A fitted model's guesses for known or invented materials:

Formula, Space group, System, Functional, Remark, Acceptor level (0/1-) above Ev [eV]
ZnVO3F, "P-1, no. 2", oxygen monovacancy, ML-DD-RSH-CAM, further charges may be stable, 4.45
Mg2V3O8, "C2/m, no. 12", lithium replacing magnesium, ML-r2SCAN with HSE06 band edges, further charges may be stable, 0.77
Ag2CdGeTe3Se, "Cm, no. 8", indium replacing germanium, ML-DD-RSH-CAM, further charges may be stable, 0.03
Ca6PN2I3, "C2/m, no. 12", nitrogen-on-iodine antisite, ML-r2SCAN with HSE06 band edges, further charges may be stable, 0.90